Properties predicted by machine learning for possibly hypothetical materials

Crystal & Theory & Remark & Ideal work of separation (W$_{sep}$) [J/m²] \\
\hline
MoSi$_2$ (001) grown on YSb (100) & ML-r2SCAN+rVV10 & this method failed a lab check & 1.55 \\
hexagonal GaN (11-20) grown on MoSe$_2$ (0001) & ML-r2SCAN+rVV10 & this method failed a lab check & 0.43 \\
cubic CuI (110) grown on WB$_2$ (0001) & ML-r2SCAN+rVV10 & this method failed a lab check & 1.98 \\
TlInSe$_2$ (110) grown on Cr$_3$C$_2$ (001) & ML-r2SCAN+rVV10 & this method failed a lab check & 1.54 \\